| compound | symmetry | method | ρ [g/cm3] |
|---|---|---|---|
| ReS2ClO2 | P21/m | ML-rev-vdW-DF2 | 4.64 |
| LiGe<sub>3</sub>N<sub>4</sub> | #36 | ML-DFT-r2SCAN | 4.93 |